These calculated values have been blurred a little, so none is exact

ZnGaInO4 (space group P2/m), aluminum substituting for gallium paired with a missing gallium atom, alloy with ordered site occupancy by approximate hybrid DFT (HSE06) (remark: Al_Ga–v_Ga can rearrange into a lower defect; v_Ga(-2) can rearrange into a lower defect; v_Ga can rearrange into a lower defect) → association energy (Al_Ga (q = 0) + V_Ga (q = -2) -> (Al_Ga–V_Ga) (q = -2), energy released on pairing) 0.41 eV
4H-SiC, aluminum substituting for silicon paired with vanadium substituting for silicon by approximate hybrid DFT (HSE06) → association energy (neutral pair from neutral constituents, energy released on pairing) 1.49 eV
monoclinic HfO2, lanthanum substituting for hafnium paired with scandium substituting for hafnium by approximate hybrid DFT (HSE06) (remark: the host may rearrange around La_Hf–Sc_Hf(+1); a lower state of La_Hf–Sc_Hf(+1) may be missing; the host may rearrange around La_Hf(+2); the host may rearrange around Sc_Hf(+1)) → association energy (Fermi level at the host's own trapped hole's level, energy released on pairing) 1.39 eV
c-Si, substitutional bismuth atom paired with a substitutional platinum atom by approximate hybrid DFT (HSE06) → association energy (neutral pair from neutral constituents, energy released on pairing) 0.6 eV
monoclinic Ga2O3, hafnium substituting for gallium paired with the oxygen self-interstitial by approximate hybrid DFT (HSE06) → association energy (Fermi energy at the conduction band edge, energy released on pairing) 2.02 eV
2H-WSe2, molybdenum substituting for tungsten paired with a missing selenium atom by approximate hybrid DFT (HSE06) → association energy (Mo_W (q = 0) + V_Se (q = 0) -> (Mo_W–V_Se) (q = 0), energy released on pairing) -0.07 eV
bixbyite In2O3 (space group Ia-3), Mo on In's site next to a vacancy of In by approximate hybrid DFT (HSE06) (remark: the host may rearrange around Mo_In–v_In(+3)) → association energy (Mo_In (q = +3) + V_In (q = 0) -> (Mo_In–V_In) (q = +3), energy released on pairing) 0.87 eV
hexagonal La2O3 (space group P-3m1), germanium substituting for lanthanum paired with germanium substituting for lanthanum by approximate hybrid DFT (HSE06) → association energy (Ge_La (q = +1) + Ge_La (q = +1) -> (Ge_La–Ge_La) (q = +2), energy released on pairing) 0 eV
sapphire (Al2O3), gallium substituting for aluminum paired with magnesium substituting for aluminum by approximate hybrid DFT (HSE06) → association energy (neutral pair from neutral constituents, energy released on pairing) -0.09 eV
wurtzite GaN, phosphorus substituting for nitrogen paired with the nitrogen self-interstitial by approximate hybrid DFT (HSE06) → association energy (P_N (q = 0) + N_i (q = +1) -> (P_N–N_i) (q = +1), energy released on pairing) 0.06 eV